Machine-learning estimates, not calculations

estimated r²SCAN+rVV10 predicts that a MAX-phase V<sub>2</sub>GaC(0001)/cubic Ca<sub>3</sub>SnO(110) junction (remark: this method failed a lab check: work of separation) has a work of separation of 1.58 J/m².

estimated r²SCAN+rVV10 gives a NaCl-type InTe(100)/tetragonal Ag<sub>2</sub>BaGeS<sub>4</sub>(001) junction (remark: this method failed a lab check: work of separation) a work of separation of 0.39 J/m².

estimated r²SCAN+rVV10 gives an orthorhombic Cs<sub>2</sub>P<sub>3</sub>(111)/cubic ScPtSb(110) junction a work of separation of 0.84 J/m².

estimated r²SCAN+rVV10 predicts that a tetragonal Pt<sub>2</sub>Si(112)/cubic perovskite RbGeI<sub>3</sub>(110) junction (remark: this method failed a lab check: work of separation) has a work of separation of 0.82 J/m².